Estimated by a model fitted to DFT

Cu3Au (110) [Pm-3m] grown on ZrSi (111) [Cmcm]; estimated r²SCAN+rVV10; work of separation: 2.77 J m⁻²
Fd-3m TiW(100) [bcc (100)] on Fm-3m LiCl(100); estimated r²SCAN+rVV10 (remark: this method failed a lab check: work of separation); work of separation: 0.53 J m⁻²
La (001)/Hf-terminated SrHfO3 (010) stack; estimated r²SCAN+rVV10 (remark: this method failed a lab check: a work of adhesion's change between two substrates); work of separation: 1.57 J m⁻²
Rb2Se3 (010) [Cmc2_1] grown on MnSe (100) [Fm-3m]; estimated r²SCAN+rVV10; work of separation: 0.56 J m⁻²
Pd7Se2 (001) [P2_1/c] grown on TiO2 (100) [P4_2/mnm]; estimated r²SCAN+rVV10 (remark: this method failed a lab check: work of separation); work of separation: 0.7 J m⁻²
Sr (001)/MgWO4 (010) stack; estimated r²SCAN+rVV10 (remark: this method failed a lab check: a work of adhesion's change between two substrates); work of separation: 0.88 J m⁻²
YCo5 (11-21) [P6/mmm] grown on Nb2AlC (0001) [P6_3/mmc]; estimated r²SCAN+rVV10; work of separation: 4.58 J m⁻²
Zr (10-10) [P6_3/mmc] grown on FeSi (100) [P2_13]; estimated r²SCAN+rVV10 (remark: this method failed a lab check: work of separation); work of separation: 4.48 J m⁻²
P3121 IrGe4(0001) on Fm-3m Cs2SnCl6(111); estimated r²SCAN+rVV10 (remark: this method failed a lab check: work of separation); work of separation: 0.25 J m⁻²
TiC (100) [Fm-3m] grown on ScAlO3 (001) [Pnma]; estimated r²SCAN+rVV10 (remark: this method failed a lab check: work of separation); work of separation: 0.95 J m⁻²
Ca3PN (110) [Pm-3m] grown on Ag2GeO3 (001) [P2_12_12_1]; estimated r²SCAN+rVV10; work of separation: 2.83 J m⁻²
Ca(001) on Pd2Si(10−11) (Fe2P structure); estimated r²SCAN+rVV10 (remark: this method has passed no lab check, and failed one on pairs that react); work of separation: 2.61 J m⁻²
Fm-3m Ag(100) on Cmcm Hf3AlN(021); estimated r²SCAN+rVV10; work of separation: 2.96 J m⁻²
TiSi (110) [Pnma] grown on LiTa3O8 (110) [C2/c]; estimated r²SCAN+rVV10 (remark: this method failed a lab check: work of separation); work of separation: 1.64 J m⁻²
CoSi (100) [P2_13] grown on CaHBr (001) [P4/nmm]; estimated r²SCAN+rVV10 (remark: this method failed a lab check: work of separation); work of separation: 0.26 J m⁻²
Ni3Se2 (10-11) [R32] grown on RbDyO2 (0001) [R-3m]; estimated r²SCAN+rVV10 (remark: this method failed a lab check: work of separation); work of separation: 0.33 J m⁻²
NiAs (10-10) [P6_3/mmc] grown on BaO (100) [Fm-3m]; estimated r²SCAN+rVV10 (remark: this method failed a lab check: work of separation); work of separation: 0.72 J m⁻²
Pd (111)/CoSi2 (111) stack; estimated r²SCAN+rVV10 (remark: this method has passed no lab check, and failed one on pairs that react); work of separation: 4.28 J m⁻²
NbPd3 (001) [I4/mmm] grown on NbN (100) [Fm-3m]; estimated r²SCAN+rVV10; work of separation: 3.06 J m⁻²
Cs2ZrCl6 (111) [Fm-3m] grown on ZnS (10-10) [P6_3mc]; estimated r²SCAN+rVV10; work of separation: 0.35 J m⁻²
P4/mmm Sr2Nb5O9(001) on F-43m GaSb(100); estimated r²SCAN+rVV10 (remark: this method failed a lab check: work of separation); work of separation: 1.13 J m⁻²
LaRh2 (111) [Fd-3m] grown on PdGa (110) [P2_13]; estimated r²SCAN+rVV10; work of separation: 3.26 J m⁻²
Ni (001)/MgSiN2 (100) stack; estimated r²SCAN+rVV10 (remark: this method failed its lab check); work of separation: 2.62 J m⁻²
NbC (100) [Fm-3m] grown on ScPt3 (100) [Pm-3m]; estimated r²SCAN+rVV10; work of separation: 2.89 J m⁻²
Ru (0001) [P6_3/mmc] grown on SiC2N4 (110) [Pn-3m]; estimated r²SCAN+rVV10 (remark: this method failed a lab check: work of separation); work of separation: 0.87 J m⁻²
TaNi2 (001) [I4/mmm] grown on Ti5Si4 (101) [P4_12_12]; estimated r²SCAN+rVV10; work of separation: 4.33 J m⁻²
SrZnF4 (101) [I4_1/a] grown on TaBO4 (100) [I4_1/amd]; estimated r²SCAN+rVV10; work of separation: 1.48 J m⁻²
PdCoO2 (0001) [R-3m] grown on SmRh (111) [Pm-3m]; estimated r²SCAN+rVV10; work of separation: 4.63 J m⁻²
PtSe2 (0001) [P-3m1] grown on NiSi2 (111) [Fm-3m]; estimated r²SCAN+rVV10; work of separation: 1.04 J m⁻²
P2/c Lu2WO6(101) on Pnma YAlO3(001); estimated r²SCAN+rVV10; work of separation: 2.36 J m⁻²
Be (0001)/Ta2O5 (111) stack; estimated r²SCAN+rVV10 (remark: this method failed a lab check: a work of adhesion's change between two substrates); work of separation: 0.73 J m⁻²
LaS (100) [Fm-3m] grown on AgIn5Se8 (001) [P-42m]; estimated r²SCAN+rVV10 (remark: this method failed a lab check: work of separation); work of separation: 1.05 J m⁻²